compound	symmetry	system	method	result
Ca2Pt4SnGe3	P-4m2	-	ML-r2SCAN	formation enthalpy -0.80 eV atom⁻¹
hexagonal Nb5Pt3	P6_3/mcm, #193	neutral Va_Nb, Nb-rich	ML-r2SCAN	defect formation enthalpy ΔHf 1.79 eV
rhombohedral NaBe2(SmO3)F2	R-3c, #167	neutral Va_F, F-rich	ML-r2SCAN	defect formation enthalpy ΔHf 7.09 eV
trigonal Bi4GeSe7	P-3m1, #164	-	ML-r2SCAN	rigidity modulus 17.6 GPa